# Machine-learning estimates for known or invented materials (not calculations)

According to ML-r2SCAN shifted to the HSE06 gap, Bi3InO6 in R-3, no. 148 has an Abbe number of 16.
At the ML-r2SCAN+rVV10 with HSE06 band edges level, a film of tetragonal TaRu(101) on trigonal La2O2S(01-11) (remark: this method failed a lab check) shows a hole Schottky barrier of 3.2 eV.
At the ML-r2SCAN+rVV10 level, Pb(001) on Sr2TiO4(001) (K2NiF4 structure) (remark: this method failed a lab check) shows a contact angle θ of 85 degrees.
According to ML-r2SCAN+rVV10 and r2SCAN, BiAgAs2Se6 in R-3, no. 148 has an integrated IR intensity (strongest peak) of 961 km/mol.
According to ML-r2SCAN+rVV10, cubic ScF3(110) on cubic SiGe(110) has a shortest nearest-neighbor distance across the interface of 1.7 angstrom.
According to ML-r2SCAN, Zn2Pd2Zr in C2/m, no. 12 has a reflectivity at the bottom of the spectral dip of 45 %.
At the ML-r2SCAN level, Nb5Ta4Ti2 in P-1, no. 2 shows an elastic constant C44 of 40 GPa.
At the ML-r2SCAN level, GaNiTa in F-43m, no. 216 shows a calculated density of 11 g/cm3.
At the ML-r2SCAN+rVV10 level, HfAg4Te4 in I-42m, no. 121 shows an electron effective mass for density of states calculations of 1.4 mₑ.
According to ML-r2SCAN+rVV10, Cs2CaSnCl6 in R3 has a hole density-of-states effective mass of 6 mₑ.
At the ML-PBEsol level, Pt2HgMgY2 in P4/nmm, no. 129 shows a D(EF) of 0.60 per eV per atom.
According to ML-r2SCAN, TiCo5Al2 in Immm has a −ε1/ε2 at 633 nm of 0.0.
At the ML-r2SCAN level, the (110) surface of BaSi2H6 in Fd-3m (from the bulk band edges) shows a conduction band minimum below the vacuum level of 2.3 eV.
According to ML-r2SCAN+rVV10, Nb3SeIBr3Cl3 in P3m1, no. 156 has a hole effective mass mh* in the (001) plane of 9 mₑ.
According to ML-r2SCAN, PaSb13 in Fm-3c, no. 226 has a VLT (10 nm film) of 13 %.
According to ML-r2SCAN, MnCrGe2 in P21 has a transport spin polarisation of 7 %.
According to ML-r2SCAN with HSE06 band edges, N on O's site in Li4GeO4 in Cmcm (in the growth that favours it most) (remark: further charges may be stable) has a formation energy at the VBM for charge state +1 of 1.2 eV.
According to ML-r2SCAN, Ni2Co6LiS2 in R3, no. 146 has a lateral contraction ratio ν of 0.32.
At the ML-r2SCAN+rVV10 level, C8H12IrN2S2 in C2/c, no. 15 shows an elastic constant C33 of 24 GPa.
According to ML-r2SCAN, K2SbAsSe6 in R-3, no. 148 has a lattice vibrational free energy at 298 K of -53 meV atom⁻¹.
According to ML-r2SCAN+U, SeTcF6 in R-3, no. 148 has a c-axis hole mass mh,c of 5 mₑ.
At the ML-r2SCAN level, Al3Co5 in Cmmm, no. 65 shows an atomisation energy per atom of 4.7 eV/atom.
According to ML-r2SCAN+rVV10 with HSE06 band edges, a film of orthorhombic BaPd(010) on orthorhombic CaMnO3(100) (remark: this method failed a lab check) has a hole Schottky barrier of 2.1 eV.
At the ML-r2SCAN+U level, Ti13Sr2O22 in P21, no. 4 shows an estimated slope of the minimum direct gap vs. ln(V/V0) of 2.4 eV.
At the ML-r2SCAN with HSE06 band edges level, interstitial hydrogen (H_i) in Sc2S3 in P-1, no. 2 (at the allowed chemical potentials that minimize its formation energy) (remark: further charges may be stable) shows a formation energy at the VBM for charge state +1 of 0.0 eV.
According to ML-HSE06, PrO4N in Pcca, no. 54 (remark: 4f levels left out) has an estimated direct band gap with SOC of 4.6 eV.
According to ML-r2SCAN, TiPdBa2O6 in I-4, no. 82 has an energy distance from the lowest conduction band to the next of 0.2 eV.
At the ML-r2SCAN level, Co5HoP3 in Pnma, no. 62 shows a ΔEf with SOC of -0.8 eV/atom.
At the ML-r2SCAN level, Pt3CuAl2 in P4/mmm (remark: probably metallic, and in good metals electrons carry most of the heat) shows a κ_min of 0.9 W/(m·K).
According to ML-r2SCAN+U, Sr3ZnCoO6 in C2/c has a μ0M of 0.03 T.
At the ML-r2SCAN level, MgCo5Mn6 in Cmmm, no. 65 shows a transverse wave speed cT of 3.5 km s⁻¹.
According to ML-r2SCAN, Mg2NCl in Pna21, no. 33 has a net spin moment of 0.00 Bohr magnetons per atom.